Estimates, from a fitted model

# ML-estimated formation enthalpy [eV/atom]; ML-estimated atomic volume [Å³]
Cs3PrPa3Cl21 = -2.2 32.5
ThTiO4 = -3.7 13.19
UNi3Se4O14 = -1.4 13.30
U3Co2 = -0.15 17.78
MoU2 = -0.03 19.21
U2O = -1.4 17.74
Pa2Cl = -0.9 24.2
SrPuO3 = -3.4 15.48
K2U5O14 = -3.3 15.78
UCo4 = -0.15 13.25
LaPaCd = -0.14 29.0
O12Tm6U = -3.9 13.73
Ba2O7Pu2Rb2 = -3.0 18.83
PaHg2I4Br5 = -0.9 37.3
Np0.37Hf2.63O6 [C2/m] = -3.8 11.89
Cs2ThI6 = -1.7 46.6